{"formula": "Pb2ClBrF2", "sg": "P4mm, #99", "xc": "ML-r2SCAN+rVV10 shifted to the HSE06 gap", "estimated onset above band gap [eV]": 0.615}
{"formula": "BaIr5B3", "sg": "P1, #1", "xc": "ML-r²SCAN", "longitudinal sound speed [km/s]": 4.63}
{"formula": "Ni5Ga2As", "sg": "Cmmm, #65", "xc": "ML-r²SCAN", "width of hyperbolic range [eV]": 0.000}
{"formula": "Hf2N2S", "sg": "P6_3/mmc, #194", "xc": "ML-r²SCAN", "Debye temperature of the mean phonon frequency [K]": 647}
{"formula": "Y2CdSe4", "sg": "Fd-3m, #227", "case": "at 300 kelvin", "xc": "ML-r2SCAN+rVV10", "lattice thermal diffusivity [mm²/s]": 2.75}
{"formula": "Na6GdSc3V2O12", "sg": "P21/m", "xc": "ML-r2SCAN+U", "distance to the next valence band of its spin [eV]": 0.007}
{"formula": "MnScTiO5", "sg": "P2_1/m, #11", "xc": "ML-r2SCAN+U shifted to the HSE06 gap", "estimated onset above band gap [eV]": 0.153}
{"formula": "PtCu2Zn6", "sg": "P-3m1, #164", "xc": "ML-r²SCAN", "interband ε2 (0.5 eV)": 73}
{"formula": "Rb3BeCdF7", "sg": "P312, #149", "xc": "ML-r²SCAN", "distance to the next conduction band [eV]": 2.74}
{"formula": "Mn2Co2NiFZn2", "sg": "Pm, #6", "xc": "ML-r²SCAN", "volume [Å³ per atom]": 12.1}
{"formula": "γ′-Cu3Al(100)/cubic K2PtCl6(111) stack", "xc": "ML-r2SCAN+rVV10 with HSE06 band edges", "remark": "this method failed a lab check", "hole barrier [eV]": 2.36}
{"formula": "MgNi2P", "sg": "Pnma, #62", "xc": "ML-r²SCAN", "interband ε2 (0.5 eV)": 49}
{"formula": "Sc2Ni2Au", "sg": "I4/mmm, #139", "xc": "ML-r²SCAN", "universal anisotropy index": 0.34}
{"formula": "C13H16W2Mg4", "sg": "P-1, #2", "xc": "ML-r2SCAN+rVV10 shifted to the HSE06 gap", "onset of direct absorption at 1 per μm [eV]": 2.44}
{"formula": "HfNi2Rh", "sg": "P4/mmm", "xc": "ML-r²SCAN", "interband ε2 (1.5 eV)": 20.8}
{"formula": "Cs9Hf2In9Cu8Pt4", "sg": "P-42m, #111", "xc": "ML-r²SCAN", "highest plasma frequency [eV]": 2.42}